Values estimated by a neural network for real and hypothetical materials (not calculations):

B0.57Ti0.26Si0.12P0.05O1.74 glass / ML-r2SCAN meta-GGA (remark: a learned potential made the glass) / ε(0): 6.45
Y3AgTe4 in I4/mmm / ML-r2SCAN+rVV10 / formation energy: -1.35 eV/atom
Cd4Ta2O9 in P-3c1, at 300 K / ML-r2SCAN meta-GGA / lattice contribution to thermal conductivity in the isotopically pure limit: 3.4 W/mK
C6H6V4O8 in P-1 / ML-r2SCAN+rVV10 / hole effective mass mh*: 7.9 m_0
amorphous Y0.6Dy0.4O1.5 on GaN / ML-r2SCAN with hybrid band edges (remark: a learned potential made the glass; this method failed a lab check; 4f levels left out) / conduction band offset ΔEc (positive if lower in GaN): 1.30 eV
amorphous In62As38 oxide / ML-r2SCAN+rVV10 (remark: a learned potential made the glass) / gravimetric density: 5.94 g/cm^3
Y3Tl gate electrode on amorphous HfO2, with 7 O/nm² at the interface / ML-r2SCAN meta-GGA (remark: a learned potential made the glass; this method failed a lab check) / effective gate work function φm,eff: 3.33 eV
Mg6SiGe2P6Se3 in I-4m2 / ML-r2SCAN meta-GGA / predicted band-gap energy: 1.37 eV
Sb2Te3 (0001)/In2O3 (110) heterojunction / ML-r2SCAN+rVV10 with HSE06 band edges / valence band offset ΔEv (positive if lower in In2O3): 1.93 eV
crystalline ZrTaC2 gate electrode on amorphous HfO2 / ML-r2SCAN meta-GGA (remark: a learned potential made the glass; this method failed a lab check) / effective gate work function φm,eff: 3.90 eV
MnLu2Ge2 in C2 / ML-r2SCAN meta-GGA / shear elastic modulus: 60 GPa
sodium niobium oxide in Pnma / ML-PBE0 / ε∞: 4.71